Machine-learning estimates, not calculations

F4̄3m InAs(110)/F4̄3m ScPdSb(100) stack by surrogate r²SCAN+rVV10 → W_sep 1.1 J m-2
P4₂/mnm FeGa₃(001)/P4/nmm LaCuOS(001) stack by surrogate r²SCAN+rVV10 → W_sep 2 J m-2
Pbcn Mo₂C(010)/R3̄m Ba₂PCl(0001) stack by surrogate r²SCAN+rVV10 (remark: this method failed a lab check: work of separation) → W_sep 1.2 J m-2
P63mc ZnO(10-10) on Fm-3m LuN(100) by surrogate r²SCAN+rVV10 → W_sep 1.6 J m-2
P4/mmm NbIr(101)/Cmcm TaB(010) stack by surrogate r²SCAN+rVV10 → W_sep 5.2 J m-2
Pnma CaSnO₃(010)/C2/m SrBi₂O₄(100) stack by surrogate r²SCAN+rVV10 → W_sep 0.6 J m-2
Pnma TiB(001) on I-4 Cu2ZnGeTe4(001) by surrogate r²SCAN+rVV10 (remark: this method failed a lab check: work of separation) → W_sep 2.8 J m-2
P-3m1 Sc2C(0001) on Pm-3m Ti3AlC(100) by surrogate r²SCAN+rVV10 → W_sep 3 J m-2
P4/mmm FePd(001)/Pm3̄m ScAl₃(100) stack by surrogate r²SCAN+rVV10 → W_sep 3.8 J m-2
P6₃/mmc Na₃Sb(0001)/Pnma GdGaO₃(110) stack by surrogate r²SCAN+rVV10 → W_sep 1.1 J m-2
Cmcm TaB(010)/P6₃/mmc Tc(101̄0) stack by surrogate r²SCAN+rVV10 → W_sep 5.6 J m-2
Pnma CaSnO3(010) on I-42d MgGeP2(001) by surrogate r²SCAN+rVV10 → W_sep 2.3 J m-2
R3̄c CaCO₃(101̄4)/Pnma Sr₂Si(001) stack by surrogate r²SCAN+rVV10 → W_sep 0.8 J m-2
I41/amd WB(001) on P-3m1 PtSe2(0001) by surrogate r²SCAN+rVV10 → W_sep 1.2 J m-2
I4/mmm TaNi₂(110)/P6/mmm BaAg₅(0001) stack by surrogate r²SCAN+rVV10 → W_sep 2.6 J m-2
Pm3̄m TlCl(100)/Fm3̄m HoN(100) stack by surrogate r²SCAN+rVV10 → W_sep 0.4 J m-2
I4/mmm Pt₂Si(101)/I4₁/amd Sn(101) stack by surrogate r²SCAN+rVV10 → W_sep 2.1 J m-2
Im3̄m Ta(100)/Fm3̄m CoSi₂(111) stack by surrogate r²SCAN+rVV10 → W_sep 4.5 J m-2
R-3m PdCoO2(01-12) on Immm Ti3B4(001) by surrogate r²SCAN+rVV10 → W_sep 3.5 J m-2
La(111)–rutile-type MgF₂(101) interface by surrogate r²SCAN+rVV10 (remark: this method failed a lab check: a work of adhesion's change between two substrates) → W_sep 0.7 J m-2
Fm3̄m RbBr(100)/P4/nmm BaHCl(001) stack by surrogate r²SCAN+rVV10 → W_sep 0.2 J m-2
Ni(001) on NbSi2(11−21) (C40 structure) by surrogate r²SCAN+rVV10 (remark: this method has passed no lab check, and failed one on pairs that react) → W_sep 4.6 J m-2
P6/mmm YSi₂(101̄1)/Pnma NiGe(001) stack by surrogate r²SCAN+rVV10 → W_sep 2.1 J m-2
I4/mcm Ta₅Si₃(110)/Pm3̄m Sc₃InN(110) stack by surrogate r²SCAN+rVV10 → W_sep 2.6 J m-2
In(101)–rock salt-type LiCl(110) interface by surrogate r²SCAN+rVV10 (remark: this method failed a lab check: a work of adhesion's change between two substrates) → W_sep 0.3 J m-2
Fm3̄m KF(100)/I4/mmm Sr₂ZnN₂(001) stack by surrogate r²SCAN+rVV10 → W_sep 1 J m-2
Fm-3m LaH2(111) on P21/m TaSe3(10-2) by surrogate r²SCAN+rVV10 → W_sep 1.7 J m-2
Pt(111)–C(001) (diamond type) interface by surrogate r²SCAN+rVV10 (remark: this method failed its lab check) → W_sep 4.1 J m-2
P6/mmm SrPd₅(101̄0)/P6₃/mmc ZrNi₃(0001) stack by surrogate r²SCAN+rVV10 → W_sep 4 J m-2
P2₁/c Ba₂TiO₄(101̄)/Fm3̄m CaF₂(110) stack by surrogate r²SCAN+rVV10 → W_sep 1 J m-2
Pm-3m CoAl(110) on P21/m PbTi3O7(001) by surrogate r²SCAN+rVV10 (remark: this method failed a lab check: work of separation) → W_sep 1.4 J m-2
F4̄3m GaAs(110)/I4₁/a SrAu₂O₄(110) stack by surrogate r²SCAN+rVV10 → W_sep 1.8 J m-2